Neural-network predictions for materials that may not exist (not simulated directly):

compound; theory; remark; EWF [eV]
Ga3Ru on amorphous HfO2; ML-r2SCAN; "a learned potential made the glass; this method failed a lab check"; 3.8
ZrO2–crystalline W3Ta interface, with 4.5 interfacial O atoms per nm²; ML-r2SCAN; "a learned potential made the glass; this method failed a lab check"; 4.0
ZrO2–crystalline Cu3HfC4 interface; ML-r2SCAN; "a learned potential made the glass; this method failed a lab check"; 3.9
HfO2–NbRu interface; ML-r2SCAN; "a learned potential made the glass; this method failed a lab check"; 3.9
HfO2–MgNi interface, with 4.5 interfacial O atoms per nm²; ML-r2SCAN; "a learned potential made the glass; this method failed a lab check"; 3.7
Al2O3–crystalline Zr3MoN4 interface, with 7 interfacial O atoms per nm²; ML-r2SCAN; "a learned potential made the glass; this method failed a lab check"; 5.1
HfSiO4–Lu3Hf interface; ML-r2SCAN; "a learned potential made the glass; this method failed a lab check"; 3.7
SiO2–Ta3Al interface; ML-r2SCAN; "a learned potential made the glass; this method failed a lab check"; 4.0